compound  symmetry  functional  result
Mg16Te4Se9S3  R3m, #160  ML-HSE06  estimated min. direct gap (incl. SOC) 2.19 eV
Mo5PtRh6  Immm, #71  ML-r2SCAN  L* 86.5
Mg5V3O12Cl  P63/m, #176  ML-r2SCAN  lattice vibrational free energy at 600 K -29 meV/atom
Ca2MgP2  Cmc21, #36  ML-r2SCAN  hydrostatic charge coefficient d_h (absolute value) 2.49 pC/N